According to ML-HSE06, Be on N's site in Be2SiP2N6 in P21/m (remark: further charges may be stable) has an E(0/1−) - E$_{VBM}$ of 3.5 eV. According to ML-HSE06, V$_\text{Cu}$ in SrCuOH in P4/nmm (remark: further charges may be stable) has an E(0/1−) - E$_{VBM}$ of 0.2 eV. According to ML-r2SCAN with HSE06 band edges, Sr$_\text{In}$ in SrIn$_2$S$_4$ (strontium indium sulfide) in Cccm (remark: further charges may be stable) has an E(0/1−) - E$_{VBM}$ of 1.0 eV. According to ML-HSE06, N$_\text{O}$ in ZnMo$_2$O$_7$ in P2$_1$ (remark: further charges may be stable) has an E(0/1−) - E$_{VBM}$ of 2.0 eV. At the ML-r2SCAN with HSE06 band edges level, Co$_\text{Cu}$ in Cu$_3$NbS$_4$ (copper niobium sulfide) in P$\bar{4}$3m (remark: further charges may be stable) shows an E(0/1−) - E$_{VBM}$ of 2.2 eV. At the ML-HSE06 level, Na$_\text{Ca}$ in Ca$_2$Si (dicalcium silicide) in Pnma (remark: further charges may be stable) shows an E(0/1−) - E$_{VBM}$ of 0.0 eV. According to ML-HSE06, O$_\text{Cl}$ in LiTaCl$_2$ in P6$_3$/mmc (remark: further charges may be stable) has an E(0/1−) - E$_{VBM}$ of 0.7 eV. At the ML-r2SCAN+rVV10 with HSE06 band edges level, Si on Al's site in Cu2InAlTe4 in I-4 (remark: further charges may be stable) shows an E(0/1−) - E$_{VBM}$ of 1.2 eV. At the ML-HSE06 level, N$_\text{O}$ in CuInO$_2$ (copper indium oxide) in P6$_3$/mmc (remark: further charges may be stable) shows an E(0/1−) - E$_{VBM}$ of 0.6 eV. According to ML-HSE06, Li on Ca's site in CaMg3(CO3)4 in R32 (remark: further charges may be stable) has an E(0/1−) - E$_{VBM}$ of 0.8 eV. At the ML-DD-RSH-CAM level, Sn$_\text{As}$ in Ba$_2$La$_2$NbAs$_5$ in Pnma (remark: further charges may be stable) shows an E(0/1−) - E$_{VBM}$ of 0.4 eV. At the ML-PBE0 level, Al$_\text{Si}$ in SiO$_2$ (silica) in P3$_2$21 (remark: further charges may be stable) shows an E(0/1−) - E$_{VBM}$ of 2.1 eV. At the ML-HSE06 level, Sn$_\text{Ga}$ in CsGa$_5$Te$_8$ in I$\bar{4}$m2 (remark: further charges may be stable) shows an E(0/1−) - E$_{VBM}$ of 1.0 eV. According to ML-DD-RSH-CAM, V$_\text{Ba}$ in BaZn$_2$Ti$_2$O$_7$ in Cmcm (remark: further charges may be stable) has an E(0/1−) - E$_{VBM}$ of 1.6 eV. According to ML-HSE06, V$_\text{Nb}$ in Nb$_2$PS$_{10}$ in P2$_1$2$_1$2 (remark: further charges may be stable) has an E(0/1−) - E$_{VBM}$ of 0.8 eV. According to ML-r2SCAN with HSE06 band edges, Si$_\text{N}$ in Ca$_3$VN$_3$ in Cmcm (remark: further charges may be stable) has an E(0/1−) - E$_{VBM}$ of 1.0 eV. At the ML-HSE06 level, Cl$_\text{Te}$ in AlTe (aluminum monotelluride) in P6$_3$/mmc (remark: further charges may be stable) shows an E(0/1−) - E$_{VBM}$ of 1.0 eV. According to ML-HSE06, Mg$_\text{Sc}$ in ScAuSn in F$\bar{4}$3m (remark: further charges may be stable) has an E(0/1−) - E$_{VBM}$ of 0.0 eV. According to ML-HSE06, Ni$_\text{O}$ in Sc$_2$Ge$_2$O$_7$ (scandium pyrogermanate) in C2/m (remark: further charges may be stable) has an E(0/1−) - E$_{VBM}$ of 4.5 eV. At the ML-r2SCAN with HSE06 band edges level, Ge$_\text{Sb}$ in LaSbO$_4$ (lanthanum orthoantimonate) in C2/c (remark: further charges may be stable) shows an E(0/1−) - E$_{VBM}$ of 1.4 eV. According to ML-HSE06, H$_\text{Se}$ in Sc$_2$SeS$_2$ in Immm (remark: further charges may be stable) has an E(0/1−) - E$_{VBM}$ of 2.1 eV. At the ML-DD-RSH-CAM level, O on K's site in K3Ta2NbB6O18 in R-3 (remark: further charges may be stable) shows an E(0/1−) - E$_{VBM}$ of 3.6 eV. At the ML-HSE06 level, Ga$_\text{Sb}$ in GaSb (gallium antimonide) in F$\bar{4}$3m (remark: further charges may be stable) shows an E(0/1−) - E$_{VBM}$ of 0.1 eV. According to ML-r2SCAN with HSE06 band edges, N on O's site in Rb2Bi2(SeO3)3F2 in Cm (remark: further charges may be stable) has an E(0/1−) - E$_{VBM}$ of 1.5 eV.